Estimates, from a fitted model

Columns: ML-estimated linear thermal expansivity [10⁻⁶/K]; ML-estimated melting temperature [K]; ML-estimated polycrystalline Young's modulus [GPa]
Al1 Ga2 N3 4.1 2253 293
Cd3 O4 10.9 1276 96
Sc0.96Yb0.04BO3 4.2 1940 209
Ba1 O5 Pt1 Tb2 9.9 2330 164
C1 Hf2 Mg1 7.5 2144 172
W0.97Sn0.03Se2 8.1 1618 87
Fe2 Ni1 S4 15.6 1210 99
Mo3 O16 Rb2 S3 25.9 835 42.3
Cr1 Gd3 O6 (Cmc21) 9.2 2496 180
Y13S 11.5 1571 64
Fe0.8Co0.2 10.1 1668 206
Bi1 Cs1 O4 Pd2 15.3 1229 49.8
Rb3Cu11Te16 24.1 890 35.0
Ag1 Cd1 Er1 P2 12.0 1368 98
MgAg0.874Ga0.076Sb 18.5 991 58
Cd1 Na1 P1 (P4/nmm) 23.9 1139 62